Estimates, from a fitted model

# ML-estimated bulk modulus [GPa]; ML-estimated formation enthalpy [eV/atom]; ML-estimated θ_D [K]; ML-estimated atomic volume [Å³ per atom]
SrCo0.28Ni1.72As2: 64 -0.68 249 18.42
Ga0.75Al0.25: 62 -0.05 295 18.62
AgSi: 92 0.09 306 17.46
BaBe12: 87 0.00 813 11.16
Cd4HgTe4Pd3Se4: 54 -0.42 168 25.8
CoCdNaF6: 51 -2.4 325 13.17
Ir0.4Yb0.6Se1.96: 60 -1.0 186 22.1
MgSiS3: 53 -1.2 390 19.81
Co2O3: 236 -1.3 619 8.95
trigonal PtRb2N2 [P-3m1, trigonal]: 33.1 -0.21 185 23.3
Cd2Ge: 59 0.01 231 22.7
Ni0.1Li16.32Si4 [Cmcm]: 28.3 -0.23 499 15.95
PCl5 (phosphorus pentachloride): 7.5 -0.75 160 28.0
Fe4InKO8: 124 -1.8 446 12.82
Cr7B3: 271 -0.30 802 9.74
NaSn6O10: 82 -1.8 345 14.50
H0.968Ca0.032Al0.99Mg0.01Si2O6 [C2/c]: 89 -3.0 711 10.14
BaSr2Ge2O7: 79 -2.8 371 15.96
cubic Y2Zr2O7 (yttrium zirconate) [Fd-3m, cubic]: 167 -3.8 579 13.09
Cs2Mg2CO5: 45.2 -2.4 276 17.03
Zn3Al1.98Cr0.02Si6O18: 151 -2.9 628 12.44
S4Bi2O15: 34.8 -1.4 300 13.64
Na0.15Zr1.86Cu0.85S4: 83 -1.6 296 20.5
GeF3O8: 14.0 -0.69 258 14.03
V8O7: 187 -2.2 592 9.52
hexagonal PtRb2 [P6_3/mmc, hexagonal]: 20.8 -0.09 130 34.2
CuB4O6F2: 71 -2.5 576 9.99
Ag0.9Zn0.1: 103 -0.02 218 16.77
Re2O: 340 -0.51 408 12.32
PPt2: 211 -0.44 204 15.04
MgTiCl6: 16.0 -1.9 243 23.7
NdIn7Pt2: 80 -0.56 197 22.8